Approximate values from a learned model for known or invented materials (not first-principles results)

With ML-r²SCAN+U, we obtain for Cd3Zn3Ti6O16 (P21) a modulus of elasticity in tension of 144 GPa.
Calculations on NaAgSe (P31m) with ML-r²SCAN+rVV10 and r²SCAN yield a binding energy E_pol of a hole polaron of 32 meV.
With ML-r2SCAN, we obtain for Na2Li2Ce2NdPbO8 (P-1) (remark: 4f levels left out) an estimated minimum direct band gap of 0.33 eV.
Calculations on Al20H18N2O6 (P-1) with ML-r²SCAN+rVV10 yield a K/μ of 1.86.
With ML-r2SCAN, we obtain for ScPt4Co (C2/m) an imaginary part of the dielectric constant due to interband transitions at 1 eV of 42.7.
With ML-r2SCAN, we obtain for Cd4Fe4Cu3Pd (Cm) an energy of cohesion of 3.14 eV per atom.
With ML-r2SCAN, we obtain for Sr4PtSb2 (I-42d) an estimated min. direct gap (incl. SOC) of 0.93 eV.
With ML-r2SCAN, we obtain for Ba3CaAg8 (R3m) a TD of 164 K.
With ML-r2SCAN, we obtain for Zr2Pt4Mo (P4/mmm) a reflectivity (650 nm) of 52.2 %.
Calculations on Lu2HfAgN (P4/mmm) with ML-r2SCAN yield an elastic constant C66 of 73.2 GPa.
With ML-r2SCAN, we obtain for Ti4In7BiO20 (P4/mbm) an ε_ion of 45.5.
With ML-HSE06 + spin-orbit coupling, we obtain for AlAs/GaAs0.75Sb0.25 on In0.25Ga0.75As(110) an estimated bandgap of the first layer of 1.94 eV.